# ML estimates for materials that may not exist (not first-principles results)

ML-r2SCAN meta-GGA gives FrClF$_4$ [Immm] a m$_h$* of 7.4 m_e.
ML-r2SCAN+rVV10 gives C$_6$H$_2$FLi$_2$N$_9$ [P1] a m$_h$* of 10.1 m_e.
ML-r2SCAN meta-GGA gives NaLiNb2S4 [P-3m1] a m$_h$* of 0.66 m_e.
ML-r2SCAN meta-GGA predicts that K$_2$SrCeF$_8$ (potassium strontium cerium fluoride) [I-4m2] has a m$_h$* of 9.3 m_e.